the MgO12V3Y4(10-10) surface (space group P3m1) was studied in ML-r2SCAN+U, where its ionization energy equals 3.7 eV.

the BeTe2Zn(100) surface (space group Pmn2_1) was studied in ML-DFT-r2SCAN, where its ionization energy equals 5.5 eV.